Estimated by a model fitted to DFT

At the ML-predicted r2SCAN level, S(i)(+2) in Al2O3 (θ-phase) shows a long-range migration barrier of 0.75 eV.

According to ML-predicted HSE06, N occupying one O site in the first coordination shell of Zn occupying one Zr site in monoclinic ZrO2 has a binding energy (positive if they attract) (N_O(+4) + Zn_Zr(-2) → N_O–Zn_Zr(+2)) of 3.29 eV.

At the ML-estimated HSE06 level, Be in place of one Si atom next to H at a Si site in 4H-SiC shows a complex binding energy, Be_Si(-1) + H_Si(-1) → Be_Si–H_Si(-2) of 0.31 eV.

At the surrogate HSE06 level, a nearest-neighbor pair of an Al_i interstitial and Hf in place of one Al atom in wurtzite AlN [P63mc] (remark: shallow levels aren't counted) shows a thermodynamic +3/+2 level above the valence band of 2.78 eV.

At the estimated HSE06 level, a vacancy on the Si sublattice and a single Cu interstitial on neighbouring sites in α-quartz SiO2 [P3221] shows a binding energy of the neutral pair of 6.6 eV.

According to ML-predicted HSE06, the Mo_Hf-O_i pair in monoclinic HfO2 [P21/c] has a complex binding energy for total charge -2 of 0.04 eV.

At the surrogate HSE06 level, Sb substituting for In in the first coordination shell of S on the As sublattice in CuAu-I ordered InGaAs2 (an ordered alloy) shows a reaction energy gain for S_As(+1) + Sb_In(+2) → S_As–Sb_In(+3) of -0.98 eV.

According to estimated HSE06, the Li_i-N_i pair in monoclinic Ga2O3 (remark: shallow levels aren't counted) has a ε(+2/+1) referenced to the valence band edge of 1.99 eV.

At the ML-HSE06 level, the nearest-neighbour pair of an extra Mn atom between lattice sites and a single Zn atom replacing B in h-BN [P63/mmc] shows a fixed-charge binding energy for Zn_B(0) + Mn_i(+2) → Zn_B–Mn_i(+2) of 1.79 eV.

At the ML-predicted HSE06 level, interstitial C next to interstitial Na in c-Si (remark: shallow levels aren't counted) shows a ε(0/-1) referenced to the valence band edge of 1.09 eV.

According to ML-predicted HSE06, the first-neighbour pair formed by the Zr-on-Ga substitution and Sr occupying one Ga site in zinc-blende GaAs has a binding energy with pair and constituents neutral of 1.57 eV.

According to estimated HSE06, the nearest-neighbour pair of a single Cu atom replacing Mo and a single F interstitial in 2H-MoS2 [P63/mmc] (remark: shallow levels aren't counted) has a ε(0/-1) referenced to the valence band edge of 0.13 eV.